Surrogate-model predictions

A pair made of Ga incorporated on the O sublattice and La incorporated on the Zr sublattice (GaO–LaZr) in monoclinic ZrO2 was studied in ML-DFT-HSE06, where its binding energy (positive if they attract) (between neutral defects) equals 3.01 eV.

Mn hopping between interstitial positions in hafnium oxide HfO2 (space group #14) (monoclinic, q=0) was studied in ML-predicted DFT-r2SCAN, where its migration barrier equals 2.61 eV.

A pair made of C incorporated on the O sublattice and an O self-interstitial (C(O)–O(i)) in β-Ga2O3 (space group #12) was studied in ML-estimated DFT-HSE06 (remark: shallow levels aren't counted), where its transition level above valence band (0/-2) equals 3.79 eV.

Within ML-estimated DFT-HSE06, a pair made of a Pt substitutional and vanadium at an interstitial site in Si is found to have a binding energy (positive if they attract) (Pt_Si(-1) + vanadium_i(+1) → Pt_Si–vanadium_i(0)) of 1.47 eV.

A pair made of Mo incorporated on the Be sublattice and Li at an interstitial site (Mo(Be)–Li(i)) in bromellite (BeO) was studied in ML-predicted DFT-HSE06, where its binding energy (positive if they attract) (Mo_Be(-1) + Li_i(+1) → Mo_Be–Li_i(0)) equals 1.63 eV.

A pair made of F incorporated on the Se sublattice and N incorporated on the Se sublattice (FSe–NSe) in 2H-WSe2 was studied in ML-estimated DFT-HSE06, where its binding energy (positive if they attract) (F_Se(+1) + N_Se(-1) → F_Se–N_Se(0)) equals 0.81 eV.

A pair made of Ga incorporated on the Al sublattice and Mo incorporated on the Al sublattice (GaAl–MoAl) in α-Al2O3 (space group #167) was studied in ML-DFT-HSE06, where its binding energy (positive if they attract) (Ga_Al(0) + Mo_Al(+2) → Ga_Al–Mo_Al(+2)) equals 0 eV.

Within ML-predicted DFT-HSE06, a pair made of Cl incorporated on the S sublattice and Mn incorporated on the Mo sublattice (ClS–MnMo) in molybdenite (MoS2) (space group #194) is found to have a binding energy (positive if they attract) (Fermi level at mid-gap) of 0.73 eV.

The Sc–vacancy pair moving on the Co sublattice in Co (space group #194) (hcp) was studied in ML-estimated DFT-r2SCAN, where its migration barrier equals 1.05 eV.

Within ML-predicted DFT-HSE06, a pair made of As on the B site and P incorporated on the As sublattice (AsB–PAs) in cubic BAs is found to have a binding energy (positive if they attract) (As_B(0) + P_As(0) → As_B–P_As(0)) of 0.56 eV.

A pair made of Sn incorporated on the Zr sublattice and a Zr-site vacancy (SnZr–VZr) in zircon (ZrSiO4) was studied in surrogate DFT-HSE06, where its binding energy (positive if they attract) (between neutral defects) equals 0.06 eV.

The Re–vacancy pair moving on the Ta sublattice in tantalum carbide TaC (space group #225) (rock-salt) was studied in ML-estimated DFT-r2SCAN, where its migration barrier equals 4.77 eV.

Within ML-predicted DFT-HSE06, Si on C's site next to a vacancy of C in 4H-SiC (space group P63mc) is found to have a binding energy (positive if they attract) (Si_C(0) + v_C(+2) → Si_C–v_C(+2)) of 0.81 eV.

A pair made of Mn incorporated on the Hf sublattice and W incorporated on the Hf sublattice (MnHf–WHf) in ordered Hf0.5Zr0.5O2 (space group #7) (compositionally ordered alloy) was studied in ML-predicted DFT-HSE06 (remark: shallow levels aren't counted), where its transition level above valence band (-3/-4) equals 5.07 eV.

Within surrogate DFT-HSE06, a pair made of N incorporated on the O sublattice and Y incorporated on the In sublattice (NO–YIn) in bixbyite In2O3 (space group #206) (remark: shallow levels aren't counted) is found to have a transition level below conduction band (+2/+1) of 1.01 eV.

Within estimated DFT-HSE06, a pair made of Si on the N site and Na at an interstitial site (Si(N)–Na(i)) in β-Si3N4 is found to have a binding energy (positive if they attract) (Si_N(-1) + Na_i(+1) → Si_N–Na_i(0)) of 1.01 eV.

A pair made of Si incorporated on the Zn sublattice and Mn at an interstitial site (Si(Zn)–Mn(i)) in indium gallium zinc oxide InGaZnO4 (space group #10) (compositionally ordered alloy) was studied in estimated DFT-HSE06, where its binding energy (positive if they attract) (Si_Zn(+2) + Mn_i(+1) → Si_Zn–Mn_i(+3)) equals -0.56 eV.

Be on Cd's site next to Ge on Cd's site in zinc-blende CdTe (space group F-43m) was studied in ML-predicted DFT-HSE06, where its binding energy (positive if they attract) (Fermi level at the valence band's top) equals 0.07 eV.

Within ML-DFT-HSE06, a pair made of Mo incorporated on the In sublattice and an In-site vacancy (MoIn–VIn) in indium phosphide InP is found to have a binding energy (positive if they attract) (Mo_In(+1) + v_In(-2) → Mo_In–v_In(-1)) of 1.32 eV.

Within surrogate DFT-HSE06, a pair made of Co at an interstitial site and Mn at an interstitial site (Co(i)–Mn(i)) in aluminum nitride AlN is found to have a binding energy (positive if they attract) (Fermi level at the conduction band's bottom) of 0.89 eV.

Within ML-estimated DFT-HSE06, Ga on Sn's site next to Te on O's site in rutile SnO2 (space group P42/mnm) (remark: shallow levels aren't counted) is found to have a transition level below conduction band (+3/+1) of 1.62 eV.

A pair made of an Au substitutional and a Nb substitutional (AuC–NbC) in cubic diamond (C) was studied in surrogate DFT-HSE06, where its binding energy (positive if they attract) (Au_C(0) + Nb_C(+1) → Au_C–Nb_C(+1)) equals 3.31 eV.

Within surrogate DFT-r2SCAN, Ti hopping between interstitial positions in gallium antimonide GaSb (q=+4) is found to have a migration barrier of 1.5 eV.

A pair made of Li incorporated on the Cu sublattice and Si incorporated on the Cu sublattice (LiCu–SiCu) in copper oxide Cu2O (space group #224) was studied in ML-DFT-HSE06, where its binding energy (positive if they attract) (Li_Cu(0) + Si_Cu(+1) → Li_Cu–Si_Cu(+1)) equals 0.19 eV.

Within ML-DFT-HSE06, a pair made of Ge incorporated on the La sublattice and Nb incorporated on the La sublattice (GeLa–NbLa) in A-type La2O3 is found to have a binding energy (positive if they attract) (Ge_La(-1) + Nb_La(0) → Ge_La–Nb_La(-1)) of 0.45 eV.

A pair made of an O-site vacancy and K at an interstitial site (V(O)–K(i)) in alpha-quartz SiO2 was studied in ML-predicted DFT-HSE06, where its binding energy (positive if they attract) (Fermi level at the conduction band's bottom) equals 0.83 eV.

Within surrogate DFT-HSE06, a pair made of Al incorporated on the Si sublattice and Co at an interstitial site (Al(Si)–Co(i)) in sinoite (Si2N2O) is found to have a binding energy (positive if they attract) (Al_Si(-1) + Co_i(+2) → Al_Si–Co_i(+1)) of 2 eV.

A pair made of Ga incorporated on the Ge sublattice and I incorporated on the O sublattice (GaGe–IO) in argutite (GeO2) was studied in ML-DFT-HSE06, where its binding energy (positive if they attract) (Ga_Ge(-1) + I_O(+2) → Ga_Ge–I_O(+1)) equals 1.25 eV.

Within estimated DFT-HSE06, Cl migration by the vacancy mechanism in AlAs (space group F-43m) (zinc-blende, on As's site, paired with a vacancy of As, charge +3) is found to have a migration barrier of 2.75 eV.

Within surrogate DFT-HSE06, a pair made of Be incorporated on the Mg sublattice and an O-site vacancy (BeMg–VO) in magnesium oxide MgO is found to have a binding energy (positive if they attract) (Be_Mg(0) + v_O(+1) → Be_Mg–v_O(+1)) of 0.52 eV.

Within surrogate DFT-HSE06, a pair made of Ti incorporated on the Zn sublattice and H at an interstitial site (Ti(Zn)–H(i)) in zinc telluride ZnTe (remark: shallow levels aren't counted) is found to have a transition level above valence band (+1/-1) of 1.26 eV.

Within ML-predicted DFT-HSE06, Be on Y's site next to N on O's site in cubic Y2O3 (space group Ia-3) is found to have a binding energy (positive if they attract) (Be_Y(0) + N_O(+4) → Be_Y–N_O(+4)) of 2.75 eV.